These calculated values have been blurred a little, so none is exact.

The approximate DFT-r2SCAN value of the E_bind for Al(Ge)⁻ + F(O)⁺ → (Al(Ge)–F(O))⁰ (energy released on pairing) for fluorine on the oxygen site complexed with aluminum on the germanium site in quartz-type GeO₂ is about 1.4 eV.
System: the RbAu(110)/rhombohedral InSe(0001) interface; functional: approximate r²SCAN+rVV10 with HSE06 band edges; ΔEv (RbAu relative to InSe): 1.62 eV.
Our approximate r²SCAN+rVV10 with HSE06 band edges estimate of the ΔEv (Li₃TaO₄ relative to InN) for the Li₃TaO₄(001)/InN(112̄0) interface is about -2.31 eV.
What does approximate DFT-r2SCAN give for the lowest obtained energy ΔE_min at 2.95 Å defect spacing and charge +1, measured from the closest-pair configuration of B on C's site next to O on C's site in C (Fd-3m)? about 1.98 eV.
What does approximate r²SCAN+rVV10 with HSE06 band edges give for the ΔEc (HfSe₃ relative to phosphorene) of 1L-HfSe₃/1L-phosphorene? about -0.26 eV.
The approximate DFT-HSE06 prediction for the dopant segregation energy (interface minus Si bulk) of Ga_Ge or Ga_Si at the Si₀.₅Ge₀.₅/Si(111) interface (sheet concentration of 1.95×10¹⁴ atoms/cm²) (remark: the alloy is an ordered stand-in) is -0.4 eV.
Question: For Al₀.₂₅Ga₀.₇₅As on GaAs(001) with H incorporated interstitially at the interface (sheet concentration of 1.56×10¹⁴ atoms/cm²), what is the dopant energy at the interface relative to that in bulk GaAs in approximate DFT-r2SCAN? Answer: 0.0 eV.
As for chlorine hopping between interstitial positions in zircon-type HfSiO₄ (q = -1) (remark: In r2SCAN a form with the displaced host atom further from the guest, or the host further rearranged, lies up to 0.6 eV below the lowest compact form), the migration barrier ΔEm in all three dimensions (upper limit) with approximate DFT-r2SCAN comes out at about 0.42 eV.
